Surrogate-model predictions

With surrogate r2SCAN+rVV10, we obtain for TiW (100) [bcc (100)] on Ti₂AlC (0001) a work of separation of 3.7 J/m². With surrogate r2SCAN+rVV10, we obtain for PdCu₃ (110) on Pb (100) a work of separation of 2.4 J/m². With surrogate r2SCAN+rVV10, we obtain for Ti₃O (101̄0) on Ni₃Si (100) a work of separation of 4.8 J/m². With surrogate r2SCAN+rVV10, we obtain for the Pt (001)/SnO₂ (100) (rutile structure) interface (remark: this method failed a lab check: a work of adhesion's change between two substrates) a work of separation of 1.8 J/m². With surrogate r2SCAN+rVV10, we obtain for Pm-3m TmTl(111) on Pnma MoO3(100) (remark: this method failed a lab check: work of separation) a work of separation of 3.3 J/m². With surrogate r2SCAN+rVV10, we obtain for TaN (101̄0) (P6̄2m) on BiTi₈O₇ (010) a work of separation of 3.2 J/m². With surrogate r2SCAN+rVV10, we obtain for trigonal SiO₂ (101̄0) on ZnPtF₆ (011̄2) a work of separation of 3 J/m². Calculations on Ti₃InN (100) on KSnAs (101̄0) with surrogate r2SCAN+rVV10 (remark: this method failed a lab check: work of separation) yield a work of separation of 1.9 J/m². With surrogate r2SCAN+rVV10, we obtain for Ti₃AlC (100) on Lu₂Si₂O₇ (110) (remark: this method failed a lab check: work of separation) a work of separation of 1.4 J/m². With surrogate r2SCAN+rVV10, we obtain for Co₂MnAl (110) on ScSi (010) a work of separation of 3 J/m². With surrogate r2SCAN+rVV10, we obtain for NaH (100) on CsHgF₃ (100) a work of separation of 1.4 J/m². With surrogate r2SCAN+rVV10, we obtain for Ta₃AlC₂ (0001) on Th₂N₂Te (103) (remark: this method failed a lab check: work of separation) a work of separation of 2.3 J/m². With surrogate r2SCAN+rVV10, we obtain for Li₂O (111) on MgBr₂ (0001) a work of separation of 0.2 J/m². Calculations on P63/mmc Pm(0001) on Fd-3m YPt2(110) with surrogate r2SCAN+rVV10 yield a work of separation of 3.2 J/m². Calculations on W₂B (101) on IrGe (001) with surrogate r2SCAN+rVV10 yield a work of separation of 4.3 J/m². With surrogate r2SCAN+rVV10, we obtain for LiZnN (110) on BaZrO₃ (110) a work of separation of 1.5 J/m².